Formula	Space group	Functional	Remark	Result
OsSbS (101)	P2_1/c	ML-r2SCAN+rVV10	-	ionization energy 4.81 eV
Mg4SnO5 (113)	Cmcm	ML-r2SCAN+rVV10	-	ionization energy 4.16 eV
hexagonal lithium peroxide (0001) on a trigonal lanthanum oxide (0001) substrate	-	ML-r2SCAN+rVV10	this method failed a lab check	work of separation 0.81 J/m²
RaSrSe2	C2/c	ML-r2SCAN+rVV10	-	mean electron effective mass 0.41 m_e